Surrogate-model predictions

At the surrogate r²SCAN+rVV10 level, a MgS (100) (Fm$\bar{3}$m)/KI (100) (Fm$\bar{3}$m) junction shows a work of separation of 0.27 J m-2.

At the surrogate r²SCAN+rVV10 level, a MoO$_{2}$ (10$\bar{1}$) (P2$_{1}$/c)/RbTbS$_{2}$ (10$\bar{1}$4) (R$\bar{3}$m) junction (remark: this method failed a lab check: work of separation) shows a work of separation of 0.56 J m-2.